# Neural-network predictions (not simulated directly)

| Crystal | Space group | Functional | Wavelength of the dip in R(λ) [nm] |
|---|---|---|---|
| Hf-Mg-Mn-Zn compound Hf₂Mg₃Mn₄Zn | Fmm2 | ML-r²SCAN | 453 |
| Hf-Re-Cu compound Hf₃Re₂Cu | P4/mmm | ML-r²SCAN | 474 |
| magnesium rhenium aluminum silicide Mg₃ReAl₉Si₅ | P-62m | ML-r²SCAN | 568 |
| ZnWMoCr | F-43m | ML-r²SCAN | 497 |
| barium yttrium oxide Ba₂YO₃ | I4mm | ML-r²SCAN | 522 |
| Ti-Ru-Cu-Zn compound TiRuCu₂Zn | P2₁/m | ML-r²SCAN | 518 |
| Li13Ag3 | Amm2 | ML-r²SCAN | 515 |
| NbV7Ru8 | P6/mmm | ML-r²SCAN | 552 |
| C1 Hf1 Sb1 Ti1 | P-6m2 | ML-r²SCAN | 418 |
| Hf8 N1 P3 S3 | R-3m | ML-r²SCAN | 488 |
| As1 Pt3 Te3 Ti2 | P3m1 | ML-r²SCAN | 548 |
| Hf6 In8 Mo3 Re6 Si3 | P-4m2 | ML-r²SCAN | 539 |
| V6Mo5In | Immm | ML-r²SCAN | 438 |
| Hf2Ni6B | Fm-3m | ML-r²SCAN | 511 |
| P1 Sc6 Se3 Sn1 Te1 | C2/m | ML-r2SCAN+rVV10 | 513 |
| Ba-Pt-Ga compound BaPt₂Ga₂ | Fddd | ML-r²SCAN | 465 |
| yttrium titanium palladium germanide Y₃Ti₃PdGe₂ | P-62m | ML-r²SCAN | 483 |
| TiZr5Si3 | P63/mcm | ML-r²SCAN | 518 |
| MnCuZnP2 | P2/m | ML-r2SCAN+rVV10 | 542 |
| Ca-Pt-In compound Ca₄Pt₂In₅ | P2/m | ML-r²SCAN | 431 |
| Sc-Cu-Zn compound ScCuZn₂ | I-4m2 | ML-r²SCAN | 431 |
| LaRuGa | P4/nmm | ML-r²SCAN | 523 |
| Cr | Cmce | ML-r²SCAN | 474 |
| Mg-Pt-Au-Zn compound MgPtAuZn | F-43m | ML-r²SCAN | 449 |
| C2 O3 P1 Y6 | C2/m | ML-r²SCAN | 465 |
| Rh-Pd-Sc compound RhPd₄Sc₅ | P4/mmm | ML-r²SCAN | 440 |
| tin palladium copper arsenide Sn₂Pd₃CuAs₄ | P-4m2 | ML-r²SCAN | 556 |
| Ca-Pt-Ga-Sn compound Ca₃PtGa₃Sn₂ | P-62m | ML-r²SCAN | 436 |
| molybdenum titanium nitride Mo₄TiN₄ | I4/m | ML-r²SCAN | 543 |
| B2 C1 Ni2 Y1 | I4/mmm | ML-r²SCAN | 522 |
| Ca-Pt-Ag compound Ca₂PtAg | P2₁/m | ML-r²SCAN | 476 |
| Y2CuZn3Ga4 | P-4m2 | ML-r²SCAN | 488 |